Estimated by a model fitted to DFT

CaCrO<sub>4</sub>(100)/RbDyS<sub>2</sub>(0001) | ML-predicted r2SCAN+rVV10 | work of separation 0.3 J/m²
Co<sub>2</sub>B(101)/OsSb<sub>2</sub>(010) | ML-predicted r2SCAN+rVV10 (remark: this method failed a lab check: work of separation) | work of separation 2.3 J/m²
TiAlN<sub>2</sub>(001) [rock salt (100)]/BaAg<sub>2</sub>(011) | ML-predicted r2SCAN+rVV10 | work of separation 1.1 J/m²
Ti<sub>5</sub>Si<sub>4</sub>(001)/Ta<sub>2</sub>C(10-10) | ML-predicted r2SCAN+rVV10 | work of separation 4.7 J/m²
Fm-3m RbBr(110) on Pnma LaYO3(001) | ML-predicted r2SCAN+rVV10 | work of separation 0.5 J/m²
Sb<sub>2</sub>Te(0001)/WC(10-11) | ML-predicted r2SCAN+rVV10 | work of separation 1.7 J/m²
ThOTe(001)/ThNiSn(100) | ML-predicted r2SCAN+rVV10 | work of separation 0.9 J/m²
Pm-3m YbHg(110) on I41/amd TiO2(112) | ML-predicted r2SCAN+rVV10 (remark: this method failed a lab check: work of separation) | work of separation 1.6 J/m²
SrH<sub>2</sub>(100)/ZrSe<sub>3</sub>(001) | ML-predicted r2SCAN+rVV10 | work of separation 0.5 J/m²
I4/mmm Pt2Si(100) on Fd-3m LaRu2(100) | ML-predicted r2SCAN+rVV10 | work of separation 3.2 J/m²
CoPt(001)/RuAl(100) | ML-predicted r2SCAN+rVV10 | work of separation 4.5 J/m²
In<sub>4</sub>Se<sub>3</sub>(010)/MgO(100) | ML-predicted r2SCAN+rVV10 | work of separation 0.3 J/m²
ScSi(111)/PtSb(10-10) | ML-predicted r2SCAN+rVV10 | work of separation 1.7 J/m²
Au(110)/FeAs<sub>2</sub>(101) | ML-predicted r2SCAN+rVV10 (remark: this method failed a lab check: work of separation) | work of separation 1.9 J/m²
MgBr<sub>2</sub>(0001)/CeO<sub>2</sub>(111) | ML-predicted r2SCAN+rVV10 | work of separation 0.3 J/m²
CuAl<sub>2</sub>(110)/NbFeSb(110) | ML-predicted r2SCAN+rVV10 (remark: this method failed a lab check: work of separation) | work of separation 2.7 J/m²
VB<sub>2</sub>(10-12)/GaP(110) | ML-predicted r2SCAN+rVV10 (remark: this method failed a lab check: work of separation) | work of separation 2.2 J/m²
IrGe<sub>4</sub>(0001)/VTc(110) | ML-predicted r2SCAN+rVV10 | work of separation 3.8 J/m²
P63mc MoN(11-20) on Pm-3n Cr3Si(111) | ML-predicted r2SCAN+rVV10 | work of separation 4.7 J/m²
Pa(101)/β-MoTe<sub>2</sub>(001) | ML-predicted r2SCAN+rVV10 | work of separation 2 J/m²
As(0001)/PtIn<sub>2</sub>(111) | ML-predicted r2SCAN+rVV10 | work of separation 0.8 J/m²
HfSiS(001)/Y<sub>2</sub>C<sub>3</sub>(100) | ML-predicted r2SCAN+rVV10 | work of separation 1.4 J/m²
Im-3m Nb(110) on P6/mmm CoSn(10-10) | ML-predicted r2SCAN+rVV10 | work of separation 3.6 J/m²
Co<sub>2</sub>FeAl(110)/LaRu<sub>2</sub>(110) | ML-predicted r2SCAN+rVV10 | work of separation 3.6 J/m²